Zr5C4Se [R-3m] / ML-r2SCAN meta-GGA / enthalpy of formation -1.13 eV per atom